Estimated by a model fitted to DFT

crystal	method	remark	W_sep [J/m^2]
TlI(111)/CaCl2(100) stack	ML-r2SCAN+rVV10	-	0.2
HoTl(100)/TiO2(112) (I4_1/amd) stack	ML-r2SCAN+rVV10	this method failed a lab check: work of separation	2.8
Ni(111) on SiC(10−10) (4H structure)	ML-r2SCAN+rVV10	this method failed its lab check	3.6
Nb(110) on top of ZrN(110)	ML-r2SCAN+rVV10	this method has passed no lab check, and failed one on pairs that react	3.8
Pm-3m FeCo(110) on I4/mcm W5Si3(110)	ML-r2SCAN+rVV10	-	4.5
I4/mcm Co2B(101) on P63/mmc Dy(0001)	ML-r2SCAN+rVV10	-	3.9
Ta2O5(111)/InTaO4(010) stack	ML-r2SCAN+rVV10	-	1.3
P63/mmc MgMoN2(0001) on C2/m MnPS3(001)	ML-r2SCAN+rVV10	-	1
Mo2GaC(10-12)/NaHF2(01-12) stack	ML-r2SCAN+rVV10	this method failed a lab check: work of separation	0.6
FeSn(0001)/Tm(10-10) stack	ML-r2SCAN+rVV10	-	3
F-43m BAs(111)B on P-3m1 Mg3Sb2(0001)	ML-r2SCAN+rVV10	-	1
TbZn(111)/WSe2(0001) stack	ML-r2SCAN+rVV10	this method failed a lab check: work of separation	1.4
P6/mmm NbAu2(10-11) on P-3m1 Ta2C(0001)	ML-r2SCAN+rVV10	-	4.7
MnIr(110)/Nd2O3(01-11) stack	ML-r2SCAN+rVV10	this method failed a lab check: work of separation	1.8
VN(100)/Zr3Te(100) stack	ML-r2SCAN+rVV10	-	2.2
PaIr3(111)/MgB9N(0001) stack	ML-r2SCAN+rVV10	this method failed a lab check: work of separation	5.3